Approximate values from a learned model for known or invented materials (not simulated directly):

## Mn [I-43m], dilute-limit S incorporation
ML-DFT (r2SCAN) results
heat of solution with respect to the pure elemental solute: -0.59 eV

## In2Cd2ZnS8 [Imm2]
ML-r2SCAN+rVV10 results
estimated band gap: 1.17 eV

## H12C9S3Cl4O3 [P21/c]
ML-r2SCAN+rVV10 results
m_h*: 8.2 m_0

## Zn3Li2S4 [P-4m2]
ML-r2SCAN+rVV10 results
K_0: 65 GPa

## Im-3m Ta(110) on C2/m Ni3Sn4(100)
ML-r2SCAN+rVV10 results
remark: this method failed a lab check
separation work: 3.77 J/m2

## non-crystalline Ga10Ge17S51Sb22
ML-hybrid DFT (HSE06) results
remark: a learned potential made the glass
estimated E_g (without band tails): 1.99 eV

## Yb2Lu6C11N22 [P42mc]
ML-DFT (r2SCAN) results
average LTC at 300 K excluding isotope scattering, from r2SCAN Boltzmann transport calculations: 2.03 W/m-K

## Ti-terminated PbTiO3(100)–NiAl(110) interface
ML-r2SCAN+rVV10 results
remark: this method failed a lab check
ideal work of separation (W_sep): 1.27 J/m2

## R-3m KDyS2(10-14) on P63/mmc BN(0001)
ML-r2SCAN+rVV10 results
remark: this method failed a lab check
separation work: 0.32 J/m2

## PtCo3N [Pm-3m], pair of Co_Pt and Pt_Co antisite defects, charge: 0
ML-DFT (r2SCAN) results
antisite pair formation energy (nearby sites): 1.62 eV

## Fe3ZnCs6H18F2 [I4/mmm]
ML-DFT (r2SCAN) results
electron effective mass: 1.93 m_0

## ErKO2 [R-3m], N_O
ML-r2SCAN with HSE06 band edges results
remark: further charges may be stable; 4f levels left out
(0/+) donor level above the valence band: 1.37 eV